amorphous Al51Sb49 oxynitride with 35% N / ML-r2SCAN with HSE06's shift (remark: a learned potential made the glass; this method failed a lab check) / predicted E_Tauc: 3.1 eV
GaN (0001)A (P6₃mc)/BaSrTi₂O₆ (110) (I4mm) [perovskite (100)] / ML-r2SCAN+rVV10 (remark: this method failed a lab check) / work of interfacial separation: 2.5 J m-2
monoclinic N₆Ti₄Y (space group C2) / ML-r²SCAN / plasma frequency: 2.3 eV
monoclinic Cu₂InSc₃ (space group C2/m) / ML-r²SCAN / bulk elastic modulus: 84 GPa
monoclinic S₃TeZn₄ (space group P2₁) / ML-HSE / electronic part of the relative permittivity (εel): 5.8
Ge–Zn–Hf–Si–O glass (22.3 at.% Ge, 6.4 at.% Zn, 5 at.% Hf, 1.8 at.% Si and 64.5 at.% O) / ML-r2SCAN+rVV10 (remark: a learned potential made the glass) / Young modulus: 73 GPa
GdSb (100) (Fm3̄m)/BaSe (100) (Fm3̄m) / ML-r2SCAN+rVV10 (remark: this method failed a lab check) / work of interfacial separation: 0.7 J m-2
BC:H glass (32 at.% B, 26 at.% C and 42 at.% H, mass density 1.384 g cm⁻³) / ML-r2SCAN+rVV10 (remark: a learned potential made the glass) / Young modulus: 57 GPa
Ge/Si₁₋ₓSnₓ (x = 0.0625), (110) orientation, at the in-plane lattice constant of GaAs / ML-HSE06 + SOC (remark: this method failed a lab check) / CBM of Si₀.₉₃₇₅Sn₀.₀₆₂₅ relative to Ge: -0.4 eV
amorphous Ga0.52Sn0.4In0.08O1.7 / ML-r²SCAN (remark: a learned potential made the glass) / static dielectric constant: 13
W–Zr–O glass (23.1 at.% W, 2.6 at.% Zr and 74.4 at.% O) / ML-r2SCAN+rVV10 (remark: a learned potential made the glass) / Young modulus: 41 GPa
orthorhombic AsLiN₂ (space group Pna2₁) / ML-r²SCAN / hole eff. mass: 1.6 m₀
monoclinic Cd₂HgS₅Zn₂ (space group P2₁) / ML-r2SCAN+rVV10 / predicted band gap: 1.5 eV
Mg2MnP2O8 (space group C2/c), (100) surface / ML-r²SCAN / ionisation energy: 5.5 eV
orthorhombic Al₂HfMgN₄ (space group Pmn2₁) / ML-r2SCAN, without spin-orbit coupling, over all directions / me*: 0.6 m₀
a-Al₂O₃ with an Al₃Tl metal gate / ML-r²SCAN (remark: a learned potential made the glass; this method failed a lab check) / metal gate effective work function: 3.6 eV